Estimates from a network trained on simulations (not calculations):

We ran ML-r2SCAN+rVV10 with HSE06 band edges on tetragonal TaAs(101)/rhombohedral RbSmS2(10-14), fit 3 (remark: this method failed a lab check; 4f levels left out) and found that its n-type barrier height is 0.70 eV.